ML-DFT-r2SCAN predicts that Mg₁₅Sc₆Ti₃C₂N₆ [P2/m] has an imaginary part of the dielectric constant due to interband transitions at 0.75 eV of 40.4.
ML-DFT-r2SCAN gives Sc3Nb18Ni15Ir4 [Cmmm] an imaginary part of the dielectric constant due to interband transitions at 0.75 eV of 72.
ML-DFT-r2SCAN gives PdB₃P₂ [P1] an imaginary part of the dielectric constant due to interband transitions at 0.75 eV of 13.7.
ML-DFT-r2SCAN gives the cobalt zinc boride Co₁₂ZnB₅ [Immm] an imaginary part of the dielectric constant due to interband transitions at 0.75 eV of 65.
ML-DFT-r2SCAN predicts that the strontium calcium zinc germanide SrCaZn₂Ge₂ [P3̄m1] has an imaginary part of the dielectric constant due to interband transitions at 0.75 eV of 2.82.
ML-DFT-r2SCAN gives CrSiRu2 [P63/mmc] an imaginary part of the dielectric constant due to interband transitions at 0.75 eV of 42.4.
ML-DFT-r2SCAN gives the Er-Rh-Pt compound ErRh₄Pt [F4̄3m] an imaginary part of the dielectric constant due to interband transitions at 0.75 eV of 88.
ML-DFT-r2SCAN gives Ti3Pd2In2 [P63mc] an imaginary part of the dielectric constant due to interband transitions at 0.75 eV of 43.9.
ML-DFT-r2SCAN gives Nb4Ir5Sb [Fm-3m] an imaginary part of the dielectric constant due to interband transitions at 0.75 eV of 49.7.
ML-DFT-r2SCAN gives the Mg-Ta-Cu compound Mg₂TaCu₉ [P4/mmm] an imaginary part of the dielectric constant due to interband transitions at 0.75 eV of 63.
ML-DFT-r2SCAN predicts that Ba₅Sr₄Mg₅AgPt₂ [P4̄2m] has an imaginary part of the dielectric constant due to interband transitions at 0.75 eV of 37.6.
ML-DFT-r2SCAN gives the Y-Zn-Ga compound YZn₂Ga₃ [P6/mmm] an imaginary part of the dielectric constant due to interband transitions at 0.75 eV of 51.1.
ML-DFT-r2SCAN gives the Zn-In-Ga compound Zn₆In₅Ga [P321] an imaginary part of the dielectric constant due to interband transitions at 0.75 eV of 82.
ML-DFT-r2SCAN predicts that La2Rh3Ir2B4 [Fmmm] has an imaginary part of the dielectric constant due to interband transitions at 0.75 eV of 22.3.
ML-DFT-r2SCAN gives PuTeO₂ [R3̄m] an imaginary part of the dielectric constant due to interband transitions at 0.75 eV of 16.9.
ML-DFT-r2SCAN predicts that Y4Al6Zn2GaRu6Rh [P-4m2] has an imaginary part of the dielectric constant due to interband transitions at 0.75 eV of 48.1.
ML-DFT-r2SCAN predicts that the Ti-W-Al compound TiWAl₂ [I4/mmm] has an imaginary part of the dielectric constant due to interband transitions at 0.75 eV of 41.5.
ML-DFT-r2SCAN gives Ge₃Nb₂O₇ [I4/mmm] an imaginary part of the dielectric constant due to interband transitions at 0.75 eV of 9.3.
ML-DFT-r2SCAN predicts that the Pb-Pt-Ga compound Pb₃PtGa₂ [Cmmm] has an imaginary part of the dielectric constant due to interband transitions at 0.75 eV of 69.
ML-DFT-r2SCAN gives the Ti-Os-Zn compound TiOs₃Zn₂ [P4/mmm] an imaginary part of the dielectric constant due to interband transitions at 0.75 eV of 38.9.
ML-DFT-r2SCAN predicts that Sr2Al7Co7GeSb [Amm2] has an imaginary part of the dielectric constant due to interband transitions at 0.75 eV of 36.3.
ML-DFT-r2SCAN predicts that the gold mercury antimonide AuHgSb [F4̄3m] has an imaginary part of the dielectric constant due to interband transitions at 0.75 eV of 25.1.
ML-DFT-r2SCAN gives Ta₄SbN₂S [P6̄m2] an imaginary part of the dielectric constant due to interband transitions at 0.75 eV of 47.7.
ML-DFT-r2SCAN predicts that SrNiBP [P4/nmm] has an imaginary part of the dielectric constant due to interband transitions at 0.75 eV of 16.1.
ML-DFT-r2SCAN gives Sr₈B₃O₄N [R3̄m] an imaginary part of the dielectric constant due to interband transitions at 0.75 eV of 10.0.
ML-DFT-r2SCAN predicts that the Li-Pt-Ag-Sn compound Li₂Pt₄AgSn₃ [I4/mmm] has an imaginary part of the dielectric constant due to interband transitions at 0.75 eV of 44.2.
ML-DFT-r2SCAN gives MgKNb2N4 [P2/m] an imaginary part of the dielectric constant due to interband transitions at 0.75 eV of 1.66.
ML-DFT-r2SCAN predicts that ZrMnCr2Co [C2/m] has an imaginary part of the dielectric constant due to interband transitions at 0.75 eV of 43.2.
ML-DFT-r2SCAN gives La4Ni2In3 [P2/m] an imaginary part of the dielectric constant due to interband transitions at 0.75 eV of 46.1.
ML-DFT-r2SCAN gives the Sr-Pt-Mg compound SrPt₃Mg₂ [P6/mmm] an imaginary part of the dielectric constant due to interband transitions at 0.75 eV of 28.3.
ML-DFT-r2SCAN predicts that K4Ga17Sn18Au2 [Pnma] has an imaginary part of the dielectric constant due to interband transitions at 0.75 eV of 20.8.
ML-DFT-r2SCAN predicts that Pd5Au [Cmmm] has an imaginary part of the dielectric constant due to interband transitions at 0.75 eV of 49.8.